A fitted model's guesses for real and hypothetical materials

We ran ML-DFT (r2SCAN) on LaZn$_2$Pd [P6$_3$/mmc, no. 194] and found that its second-order elastic constant C$_{12}$ is 72 GPa. When TiNb$_6$Mo$_2$ [C2/m, no. 12] is calculated with ML-DFT (r2SCAN), the second-order elastic constant C$_{12}$ is 144 GPa. We ran ML-DFT (r2SCAN) on WV$_3$ [Pm$\bar{3}$n, no. 223] and found that its second-order elastic constant C$_{12}$ is 170 GPa. When Zr$_2$ZnCrFePt [P4/mmm, no. 123] is calculated with ML-DFT (r2SCAN), the second-order elastic constant C$_{12}$ is 98 GPa. When BaPtF$_6$ [R$\bar{3}$m, no. 166] is calculated with ML-DFT (r2SCAN), the second-order elastic constant C$_{12}$ is 43 GPa. We ran ML-DFT (r2SCAN) on Cd$_3$Ga$_3$SbSi$_2$O$_{14}$ [P321, no. 150] and found that its second-order elastic constant C$_{12}$ is 100 GPa. When Y$_3$Nb$_3$VSi$_6$Ir$_6$ [I$\bar{4}$m2, no. 119] is calculated with ML-DFT (r2SCAN), the second-order elastic constant C$_{12}$ is 143 GPa. When InHg$_4$Te$_2$Se$_3$ [P$\bar{6}$2m, no. 189] is calculated with ML-r2SCAN+rVV10, the second-order elastic constant C$_{12}$ is 40 GPa. We ran ML-DFT (r2SCAN) on CaCu$_3$Ga$_2$ [Cmmm, no. 65] and found that its second-order elastic constant C$_{12}$ is 52 GPa. When Ta$_8$K$_4$CN$_3$ [P$\bar{3}$m1, no. 164] is calculated with ML-DFT (r2SCAN), the second-order elastic constant C$_{12}$ is 44 GPa. We ran ML-r2SCAN+U on Ca$_3$Mn$_2$Si$_4$O$_{14}$ [C2/c, no. 15] and found that its second-order elastic constant C$_{12}$ is 75 GPa. We ran ML-DFT (r2SCAN) on MgZr$_4$ScAu$_2$ [P4mm, no. 99] and found that its second-order elastic constant C$_{12}$ is 55 GPa.